Values estimated by a neural network for possibly hypothetical materials (not simulated directly)

Nb3In on InGaAs2(001) by ML-r2SCAN with HSE06 band edges (remark: this method failed a lab check) -> electron injection barrier -0.09 eV
PtSn4/α-Ga2O3(0001) by ML-r2SCAN with HSE06 band edges (remark: this method failed a lab check) -> electron injection barrier 1.39 eV
Pb/ZnO(10-10) by ML-r2SCAN with HSE06 band edges (remark: this method failed a lab check) -> electron injection barrier -0.01 eV
Ba/GaN(0001) by ML-r2SCAN with HSE06 band edges (remark: this method failed a lab check) -> electron injection barrier 0.23 eV